Machine-learning estimates, not calculations

ML-hybrid DFT (HSE06) run on monoclinic HfO2 in P21/c, interstitial Fe next to interstitial vanadium (V, which isn't a vacancy) finished: pair binding energy for (Fe_i–vanadium_i)[+5] from Fe_i[+2] + vanadium_i[+3] (energy cost of separating the pair) = -1 eV
estimated hybrid DFT (HSE06) run on rhombohedral LaAlO3 in R-3c, Lu-Li pair (LuLa–LiLa) (remark: shallow levels aren't counted) finished: (-1/-2) thermodynamic transition level above the valence band edge = 0.72 eV